Surrogate-model predictions

Calculations on the Im-3m Cs(110)/F-43m HfPdSn(100) interface with ML-estimated r2SCAN+rVV10 (remark: this method failed a lab check: work of separation) yield a work of separation of 0.9 J/m2.
With ML-estimated r2SCAN+rVV10, we obtain for the Pnma YCuS2(001)/Fm-3m ThO2(111) interface a work of separation of 0.6 J/m2.
Calculations on the Cc Cu2SiSe3(010)/P63/mmc YSF(10-10) interface with ML-estimated r2SCAN+rVV10 yield a work of separation of 0.8 J/m2.
With ML-estimated r2SCAN+rVV10, we obtain for P4/mmm MnPt(101) on Amm2 BaTiO3(100) (remark: this method failed a lab check: work of separation) a work of separation of 1.6 J/m2.
With ML-estimated r2SCAN+rVV10, we obtain for the CoO-terminated PtCoO2(01−11)–RuAl(110) interface (remark: this method has passed no lab check, and failed one on pairs that react) a work of separation of 2.9 J/m2.
With ML-estimated r2SCAN+rVV10, we obtain for the Pm-3m CoAl(100)/R-3m RbYS2(11-20) interface (remark: this method failed a lab check: work of separation) a work of separation of 1.9 J/m2.
Calculations on Cmcm Hf3AlN(001) on Fm-3m ScS(100) with ML-estimated r2SCAN+rVV10 yield a work of separation of 1.5 J/m2.
Calculations on Fm-3m HoTe(100) on C2/m Ga2O3(100) with ML-estimated r2SCAN+rVV10 (remark: this method failed a lab check: work of separation) yield a work of separation of 0.8 J/m2.
With ML-estimated r2SCAN+rVV10, we obtain for the P6222 NbSi2(10-10)/Cmcm TiSi2(010) interface a work of separation of 3.4 J/m2.
With ML-estimated r2SCAN+rVV10, we obtain for the I4/mcm Nb5Si3(100)/P6/mmm YB2(10-11) interface a work of separation of 3.1 J/m2.
Calculations on the Pm-3m LaSn3(111)/P63/mcm Sc5Si3(0001) interface with ML-estimated r2SCAN+rVV10 yield a work of separation of 1.9 J/m2.
With ML-estimated r2SCAN+rVV10, we obtain for the Im-3m W(110)/R-3 MgTiO3(01-12) interface (remark: this method failed a lab check: work of separation) a work of separation of 2 J/m2.